Properties predicted by machine learning for possibly hypothetical materials (not simulated directly):

Mg6Al7O16 in I-43d; ML-r²SCAN; average linear thermal expansivity at T = 300 K: 5 ×10⁻⁶ K⁻¹
YMgGeAuO5 in P-6m2; ML-r²SCAN; formation energy from the elements: -2.3 eV per atom